Throughout this document, values are a machine-learned model's estimates of what the named functional would produce, not calculations or measurements. Some random noise has been added.

Based on surrogate r2SCAN, the work of separation (relaxed, with the impurity staying on whichever surface gives the lower energy) for the TiN(001)/Al2O3(0001) (corundum structure) boundary decorated with H at 4.1 atoms per nm² (remark: not checked against measurements) is estimated at about 0.1 J/m².
At the surrogate r2SCAN+rVV10 level, the work of adhesion (energy per area to part the interface into relaxed surfaces, leaving the impurity where the energy is lower) for the Pd(001)/HfO2(-111) (baddeleyite structure) boundary decorated with C at a coverage of 0.83 ML (remark: this method failed a lab check: a work of adhesion's change between two substrates) is 0.6 J/m2.
The entry for an interface holding 2.7e14 H atoms per square centimetre between NiAl(110) and HfO2(111) (baddeleyite structure) (remark: not checked against measurements) records the surrogate r2SCAN work of separation as 0.7 J/m2.
In this work, the film-substrate work of separation (including relaxation, with the impurity remaining on the surface where it is more stable) for the In(101)/rock salt-type HfN(001) interface with 13.4 F atoms per square nanometre (remark: not checked against measurements) at the surrogate r2SCAN level is 0.32 J/m2.
The predicted relaxed work of separation for the Ca(111)/TiSi(210) (FeB structure) interface with 9.6 atoms/nm² of Ti (remark: this method has passed no lab check, and failed one on pairs that react), using surrogate r2SCAN+rVV10, is 1.97 J/m².
